Estimated by a model fitted to DFT

Q: What does estimated HSE06 give for a complex of F substituting for O and an extra, interstitial Li atom in rutile GeO2 (remark: shallow levels aren't counted)?
A: The transition level below conduction band (+2/0) is 0.09 eV.

Task: estimate the estimated HSE06 result for the N_O-Fe_i pair in monoclinic HfO2 [P21/c] (remark: shallow levels aren't counted).
Answer: +2/+1 level, VBM-referenced 2.18 eV

Q: What does ML-estimated HSE06 give for C on the N sublattice directly beside the F-on-N substitution in wurtzite GaN [P63mc]?
A: The binding energy (positive if they attract) (between neutral defects) is 2.5 eV.

Q: What does ML-predicted r2SCAN give for Au_int carrying total charge 0 in orthorhombic Si2N2O?
A: The migration barrier is 0.53 eV.

Task: estimate the surrogate HSE06 result for a complex of a single Cu interstitial and interstitial C at nearest-neighbour separation in 4H-SiC.
Answer: charge-neutral pair binding energy 2.09 eV

Task: estimate the surrogate HSE06 result for the first-neighbour pair formed by substitutional Mo on the Al site and B at a site normally held by Al in θ-Al2O3.
Answer: neutral-state association energy 0.27 eV

Task: estimate the ML-predicted HSE06 result for interstitial P atoms, q = +5 in SiO2 [P3221] (α-quartz).
Answer: migration enthalpy 1.91 eV

Task: estimate the ML-HSE06 result for a single Y atom replacing Zr paired with Al occupying one Si site at nearest-neighbour distance in ZrSiO4 [I41/amd].
Answer: binding energy associated with Al_Si(0) + Y_Zr(-1) → Al_Si–Y_Zr(-1) 0.09 eV

Task: estimate the ML-estimated HSE06 result for substitutional As on the N sublattice next to Zr in place of one Al atom in wurtzite AlN (remark: shallow levels aren't counted).
Answer: transition level above valence band (0/-1) 4.97 eV

Task: estimate the ML-estimated HSE06 result for the F_i defect as a nearest neighbour of interstitial C in zinc-blende GaAs.
Answer: energy gain upon C_i(0) + F_i(-1) → C_i–F_i(-1) 0.7 eV

Q: What does ML-HSE06 give for Hf on Si's site next to Zr on Si's site in β-Si3N4 (remark: shallow levels aren't counted)?
A: The 0/-1 thermodynamic level (from VBM) is 4.07 eV.

Q: What does ML-estimated HSE06 give for Te substituting for O directly beside one Na atom in place of a host Zn atom in wurtzite ZnO?
A: The binding energy in the neutral charge state is 1.43 eV.

Task: estimate the ML-HSE06 result for substitutional Hf on the Ga site in the first coordination shell of one H atom in an interstitial position in InGaZnO4 [P2/m] (an ordered alloy).
Answer: binding energy of the neutral pair -0.14 eV

Q: What does surrogate HSE06 give for the Ca-on-Ga substitution and Sn on the Ga sublattice side by side in beta-Ga2O3 [C2/m] (remark: shallow levels aren't counted)?
A: The +1/0 thermodynamic level (from VBM) is 0.48 eV.

Task: estimate the surrogate HSE06 result for As in place of one Ti atom next to Na in place of one Sr atom in tetragonal SrTiO3 [I4/mcm].
Answer: pair binding energy for a Fermi level at the host's own trapped hole's level -0.02 eV

Q: What does ML-predicted HSE06 give for the C_Se-V_Se complex in bulk 2H-WSe2?
A: The pair binding energy at total charge -1 is 0.73 eV.

Task: estimate the ML-predicted HSE06 result for a complex of the Sb_C substitutional defect and the H_i defect at nearest-neighbour separation in diamond.
Answer: binding energy of the complex formed via Sb_C(+1) + H_i(-1) → Sb_C–H_i(0) 1.16 eV

Task: estimate the ML-estimated r2SCAN result for the -1 state of H interstitial in TiO2 [I41/amd] (anatase).
Answer: migration barrier 0.71 eV

Task: estimate the ML-predicted r2SCAN result for Mn_i with charge +1 in zinc-blende CdTe.
Answer: kinetic barrier to long-range diffusion 0.45 eV

Q: What does ML-predicted HSE06 give for a nearest-neighbor pair of Ti at a Hf site and Cu replacing a Zr atom in Hf0.5Zr0.5O2 in hafnia's polar orthorhombic form, with Hf and Zr in alternate (001) planes?
A: The reaction energy gain for Cu_Zr(-3) + Ti_Hf(-2) → Cu_Zr–Ti_Hf(-5) is -0.64 eV.

Task: estimate the ML-HSE06 result for a Mo atom occupying a Zr site next to a Zr vacancy in monoclinic ZrO2.
Answer: Fermi-level-dependent binding energy at the host's own trapped hole's level 0.14 eV

Q: What does ML-estimated HSE06 give for Al in place of one Ca atom paired with Na at a Ca site in CaF2 [Fm-3m] (remark: shallow levels aren't counted)?
A: The position of the 0/-2 level above the VBM is 8.98 eV.

Q: What does ML-predicted HSE06 give for one Y atom in place of a host In atom next to Si on the In sublattice in zinc-blende InP [F-43m]?
A: The binding energy (positive if they attract) (Si_In(+1) + Y_In(0) → Si_In–Y_In(+1)) is 0.07 eV.

Q: What does surrogate r2SCAN give for vacancy-mediated barium diffusion in BAs [F-43m] (zinc-blende, on B's site, paired with a vacancy of B, charge +2)?
A: The long-range migration barrier is 3.95 eV.

Task: estimate the estimated HSE06 result for Ba occupying one Sn site next to Ca substituting for Sn in rutile SnO2.
Answer: pair binding energy at total charge -3 -0.03 eV

Task: estimate the ML-estimated HSE06 result for a complex of substitutional silicon on the boron sublattice and interstitial manganese in cubic BN (remark: shallow levels aren't counted).
Answer: 0/-1 level, VBM-referenced 5.78 eV

Task: estimate the estimated HSE06 result for the 1NN complex of the As-on-Si substitution with the Ga-on-Si substitution in hafnon, HfSiO4 (remark: shallow levels aren't counted).
Answer: 0/-2 level below the conduction band minimum 2.34 eV

Q: What does ML-predicted HSE06 give for the Se_Si-Cu_i complex in diamond cubic Si (remark: shallow levels aren't counted)?
A: The transition level above valence band (+1/0) is 0.89 eV.

Task: estimate the surrogate HSE06 result for the Ag_In-Be_In pair in bixbyite In2O3 (remark: shallow levels aren't counted).
Answer: 0/-1 level, VBM-referenced 1.31 eV

Q: What does estimated r2SCAN give for O on the P site paired with a P vacancy, q = +2 in GaP [F-43m] (zinc-blende)?
A: The migration barrier is 2.79 eV.

Q: What does ML-HSE06 give for a single Li atom replacing Zn with the C-on-Zn substitution as its nearest neighbour in zinc-blende ZnSe [F-43m]?
A: The neutral binding energy is 1.62 eV.

Task: estimate the surrogate r2SCAN result for F migration by the interstitial mechanism in Y2O3 [Ia-3] (bixbyite, charge +1).
Answer: migration barrier 2.09 eV